Estimates, from a fitted model

# ML-estimated mean atomic volume [Å³]; ML-estimated thermal conductivity [W/(m K)]; ML-estimated bulk modulus B [GPa]; ML-estimated formation energy [eV/atom]; ML-estimated characteristic Debye temperature [K]
Ag3KNd2Te5: 30.5, 0.61, 37, -1.02, 172
R-3 NiH6N5O4: 9.19, 2.1, 19, -0.36, 346
N2O7Te: 13.49, 2.2, 18, -0.50, 238
Na2H2C3Se2O7F6: 12.66, 1.1, 19, -1.53, 255
Fe23Gd6: 15.17, 13, 110, -0.07, 330
P-421m Dy2Be2GeS0.08O6.92: 11.17, 4.1, 170, -3.20, 538
BClGe6H6O2: 15.55, 1.5, 24, -0.46, 268
F4H4InN: 9.87, 1.9, 27, -1.64, 313